Estimated by a model fitted to DFT

[ML-predicted HSE06 hybrid DFT] CdTe, tungsten hopping between interstitial positions, charge state +1: migration barrier = 1 eV
[estimated r2SCAN meta-GGA] GaN, arsenic hopping between interstitial positions, charge state +5: migration barrier = 1.99 eV